ML-r²SCAN with HSE06 band edges predicts that interstitial H in Ag5SbS4 (Cmc21) (in the growth that favours it most) (remark: further charges may be stable) has a formation energy at the VBM for charge state -1 of 2.84 eV.

ML-r²SCAN+rVV10 with HSE06 band edges predicts that In_i in monoclinic AgIn3S4 (Cc) (in the growth regime where the defect forms most readily) (remark: further charges may be stable) has a formation energy at the VBM for charge state -1 of 3.39 eV.